Q: What does ML-r²SCAN give for the (110) surface of orthorhombic K₂CuZn₂ (Iba2, no. 45)?
A: The work function is 2.1 eV.

Task: estimate the ML-r²SCAN result for the (001) surface of tetragonal SrIr₂Si₂ (I4/mmm, no. 139).
Answer: work function 1.7 eV

Q: What does ML-r²SCAN give for the (11-20) surface of FeAg8 (P31)?
A: The work function is 4.3 eV.

Q: What does ML-r²SCAN give for the (11-22) surface of Ti5NbGa3 (P63/mcm)?
A: The work function is 4.0 eV.

Q: What does ML-r²SCAN give for the (101̄2) surface of hexagonal Ti₇Bi₂ (P6̄2m, no. 189)?
A: The work function is 3.6 eV.

Q: What does ML-r²SCAN give for the (021) surface of orthorhombic Ti₆Mn₅Si (Pmmn, no. 59)?
A: The work function is 3.8 eV.

Task: estimate the ML-r²SCAN+rVV10 result for the (0001) surface of rhombohedral Cu₃Cd₂Zn (R3̄m, no. 166).
Answer: work function 4.3 eV

Task: estimate the ML-r²SCAN+rVV10 result for the (11-21) surface of Y3Zr25Te52 (P3212).
Answer: work function 4.5 eV

Q: What does ML-r²SCAN+rVV10 give for the (101̄0) surface of hexagonal La₂Sm₂TeAs (P6/mmm, no. 191)?
A: The work function is 3.2 eV.

Task: estimate the ML-r²SCAN result for the (021) surface of orthorhombic WGe (Cmcm, no. 63).
Answer: work function 4.7 eV

Task: estimate the ML-r²SCAN result for the (201̄) surface of monoclinic Gd₂Mo₂C₃ (C2/m, no. 12).
Answer: work function 2.6 eV

Q: What does ML-r²SCAN give for the (001) surface of Y2Fe5Si4 (Fmmm)?
A: The work function is 3.7 eV.